Estimates, from a fitted model

For each compound: ML-estimated band gap [eV]; ML-estimated isotropic shear modulus [GPa]; ML-estimated bulk modulus [gigapascals]; ML-estimated temperature of fusion [kelvin]; ML-estimated atomic volume [Å³/atom]
sodium gallium selenide Na2Ga2Se5 (#15): 2.38 11.6 24 882 25.8
Ba2Si0.3Pt0.7O4: 2.20 35.6 90 1744 16.36
B0.95H0.05: 1.62 173 180 1997 7.43
CsSnBr2.2Cl0.8: 2.05 8.6 18 688 37.5
Mn2Ge9O21: 3.92 47.9 120 1436 12.26
Rb2RhSb2: 0.63 10.1 20 1008 35.0
K3Nb3(BSe6)2: 1.65 11.6 23 990 26.0
Ag0.04Cu0.96Cl2: 2.12 8.1 17 590 22.0
cesium praseodymium cadmium sulfide CsPrCdS3: 3.08 16.0 28 1423 29.4
CsPbBr1.74Cl1.26: 2.56 7.9 17 799 37.1
Ba4Ga4SnSe11.98S0.02: 2.19 17.3 33 1269 29.2
CsCeMnS3: 1.94 14.9 27 1521 28.9
aluminum gallium arsenide Al0.4Ga0.6As: 1.94 44.5 76 1480 22.6
Cs1.8Rb0.2TeCl6: 2.80 6.8 13 928 31.7
gadolinium yttrium lanthanum oxide Gd5Y2.4La0.6O12: 5.46 62 140 2454 15.51
aluminum cobalt chloride Al2CoCl8: 4.04 7.5 13 522 25.5
YSeLaO2: 3.47 50 100 2200 19.06
thallium zinc telluride Tl2Zn3Te4: 1.39 15.2 27 1049 29.3
europium zinc nitride EuZn2N2: 1.49 74 120 1663 13.59
Na2Cd(SnSe3)2 (Cc): 2.09 9.2 20 825 29.2
Cs4Mn0.79Pb0.21I6: 3.57 5.7 11 789 48.7
rubidium lithium indium chloride Rb2LiInCl6: 5.07 11.4 22 830 26.4
Te0.98Se0.02: 0.35 16.0 19 680 33.9
cobalt niobium oxide Co2.88Nb0.12O4: 1.47 75 210 1785 9.48